Within ML-r2SCAN+rVV10, KSr2AcS4 (P2/m) is found to have an effective mass of holes of 1.33 m₀.
Within ML-r²SCAN, CaYAgSeS2 (Cmcm) is found to have an effective mass of holes of 0.89 m₀.
NiAl2Se4 (nickel aluminum selenide) (P-3m1) was studied in ML-r2SCAN+rVV10, where its effective mass of holes equals 2.08 m₀.
MgIn2P2 (magnesium indium phosphide) (R-3m) was studied in ML-r2SCAN+rVV10, where its effective mass of holes equals 0.285 m₀.
Li6Sr3Nb2O11 (lithium strontium niobium oxide) (Pmma) was studied in ML-r²SCAN, where its effective mass of holes equals 3.01 m₀.
Within ML-r2SCAN+rVV10, H25C26Se3I3N6O5 (P-1) is found to have an effective mass of holes of 5.8 m₀.
Within ML-r2SCAN+U, AgFeGeO4 (Pc) is found to have an effective mass of holes of 11.1 m₀.
Ca3AgNbS6 (calcium silver niobium sulfide) (R-3c) was studied in ML-r2SCAN+rVV10, where its effective mass of holes equals 1.14 m₀.
LiO5PTi (P21/c) was studied in ML-r2SCAN+rVV10, averaged at 300 K, where its avg. m_h* equals 4.2 m₀.
Sr3Al2WO9 (strontium aluminum tungsten oxide) (P-3m1) was studied in ML-r²SCAN, where its effective mass of holes equals 1.64 m₀.
Within ML-r2SCAN+rVV10, BaGeS3 (C2/m) is found to have an effective mass of holes of 1.21 m₀.
Within ML-r²SCAN, AsLiSe2 (C2/c) is found to have an effective mass of holes of 0.48 m₀.
Cs4FeH4O12W3 (P-1) was studied in ML-r²SCAN, where its effective mass of holes equals 42 m₀.
TlReCl5 (C2/c) was studied in ML-r2SCAN+rVV10, where its effective mass of holes equals 4.2 m₀.
MgP14Si (Pnma) was studied in ML-r²SCAN, where its effective mass of holes equals 1.53 m₀.
C7H8N2SeS2 (P-1) was studied in ML-r2SCAN+rVV10, where its effective mass of holes equals 4.7 m₀.
Within ML-r2SCAN+rVV10, CsGdCl4 (P-1) is found to have an effective mass of holes of 6.0 m₀.
C8H7Cl2N3S (P-1) was studied in ML-r2SCAN+rVV10, where its effective mass of holes equals 7.1 m₀.
Within ML-HSE06 with spin-orbit coupling where it matters, averaged at 300 K, over all directions, Na3ZnCd4Sb7 (sodium zinc cadmium antimonide) (Pnma) is found to have a ⟨m_h*⟩ (HSE06) of 0.33 m₀.
Cu3HgI3Te (R3m) was studied in ML-r²SCAN, where its effective mass of holes equals 0.75 m₀.
C12H9F4NO2 (P-1) was studied in ML-r2SCAN+rVV10, where its effective mass of holes equals 10.4 m₀.
Within ML-r²SCAN, NaW10O18 (sodium tungsten oxide) (P21/c) is found to have an effective mass of holes of 6.3 m₀.
Within ML-r²SCAN, Br2Ca3O4Te (Amm2) is found to have an effective mass of holes of 2.77 m₀.
KAgZn2Cl6 (potassium silver zinc chloride) (Cc) was studied in ML-r2SCAN+rVV10, where its effective mass of holes equals 6.9 m₀.